These calculated values have been blurred a little, so none is exact.

Method: approximate DFT-HSE06; property: segregation energy (from the interior of In0.5Al0.5P); structure: Cu_i at the In0.5Al0.5P/In0.5Ga0.5P(001) heterointerface (1.55×10¹⁴ per cm²); value: about -0.03 eV.
The binding energy (positive if they attract) (between neutral defects) obtained with approximate DFT-HSE06 for a pair made of Ge at a substitutional site and Se at a substitutional site in Si is 0.03 eV.
The migration barrier (in all three dimensions) that approximate DFT-r2SCAN assigns to interstitial Sn diffusion in Si (net charge 0) (remark: In r2SCAN a form with the displaced host atom further from the guest, or the host further rearranged, lies up to 0.1 eV below the lowest compact form) is 0.62 eV.
This section concerns the Sr0.5Pb0.5SnO3/KNbO3 heterojunction, (001) orientation, at the in-plane lattice constant of KNbO3, whose hole barrier from the first layer into the second in approximate dielectric-dependent hybrid + spin-orbit coupling is 0.5 eV.
The table lists the approximate r²SCAN (VASP, relaxed, k points: 4) segregation energy from the bulk for the carbon dopant occupying void site 3, next to 1 Ti and 2 Ge atoms, in the amorphous layer of a-Ti0.50(Si,Ge)0.50/Si0.5Ge0.5 contact sample 4 as -1.2 eV.
Based on approximate DFT-HSE06, the binding energy (positive if they attract) (Zr_Sc(-1) + Zr_Sc(-1) → Zr_Sc–Zr_Sc(-2)) for a pair made of Zr incorporated on the Sc sublattice and Zr incorporated on the Sc sublattice in cubic Sc2O3 is estimated at -0.24 eV.
The table lists the approximate r²SCAN+rVV10 with HSE06 band edges electron barrier from the lower sheet into the upper for PbBi2Te4/BiTeBr bilayer as about 0.09 eV.
The free energy of segregation to grain boundaries for Zn solute in Rh at 450 K, according to approximate DFT-r2SCAN, is -0.11 eV.
Checked the approximate PBE0 binding energy (positive if they attract) (C_O(+1) + La_Hf(-1) → C_O–La_Hf(0)) for a pair made of C incorporated on the O sublattice and La incorporated on the Hf sublattice in ferroelectric orthorhombic HfO2 and got about 0.70 eV.
We report the approximate DFT-r2SCAN metastable transition level above valence band (0/-1) for a pair made of Si incorporated on the Al sublattice and the O self-interstitial in α-Al2O3 as 2.9 eV.
